Rough figures, taken from calculations and perturbed at random.

Within the approximate r²SCAN with hybrid band edges approximation, the electron barrier for a-Ta<sub>0.6</sub>Si<sub>0.4</sub>O<sub>2.3</sub> on In<sub>2</sub>AsP (remark: a learned potential made the glass; this method failed its lab check) takes the value 2.5 eV.
Note on F as an interstitial at the interface of Al0.5Ga0.5As on GaAs(001) (1.56×10¹⁴ per cm²): partition energy (inside Al0.5Ga0.5As less inside GaAs) with approximate r2SCAN is about -0.7 eV.
For the Se-Si pair (SeAs–SiAs) in gallium arsenide, we find the approximate HSE06 binding energy (positive if they attract) (between neutral defects) to be about 2.03 eV.
Based on approximate r2SCAN, the shift of the band offsets (In0.5Al0.5As less In0.5Ga0.5As) for Sc in place of Al, Ga or In at the interface of In0.5Al0.5As on In0.5Ga0.5As(001) (1.44×10¹⁴ per cm²) is estimated at about 0.05 eV.
Modelling diffusion of interstitial B in hcp titanium with approximate r2SCAN, one finds that the upper bound on the migration barrier (in all three dimensions) is about 1.1 eV.
Note on diffusion of interstitial Sn in aluminum arsenide (+2 charge state): migration barrier (in all three dimensions) with approximate HSE06 is about 0.7 eV.
Going by approximate r2SCAN, the vacancy formation energy for migration of the Pd<sub>Ni</sub>–V<sub>Ni</sub> pair in nickel should be 1.4 eV.
The approximate HSE06 binding energy (positive if they attract) (between neutral defects) for the Ga-Zn pair (GaSn–ZnSn) in cassiterite (tin dioxide) (remark: the host may rearrange around Ga_Sn–Zn_Sn(0)) is about 1.8 eV.
System: aluminum occupying the germanium site at the interface of GaAs grown on (110)-oriented germanium (1.46×10¹⁴/cm²); functional: approximate HSE06; energy relative to the main interface site (in place of Ge, in the first atomic layer of Ge): about 0.00 eV.
For reference, the approximate HSE06 binding energy (positive if they attract) (between neutral defects) for Hf on Zr's site next to Hf on Zr's site in monoclinic ZrO2 (P21/c) is 0.3 eV.
Our approximate HSE06 estimate of the migration barrier (along [0 0 1]) for diffusion of interstitial Na in zircon-type hafnium silicate (+1 charge state) is 0.1 eV.
When the 1T-TaS<sub>2</sub>/monolayer arsenene contact is treated with approximate r²SCAN+rVV10, the unrelaxed work of separation is 0.45 J/m².
For a cubic ScSb(100) contact on cubic AlP(110) (remark: this method failed a lab check: a barrier's change between two metals on one substrate), the electron barrier expected from approximate r²SCAN+rVV10 with HSE06 band edges is about 0.19 eV.
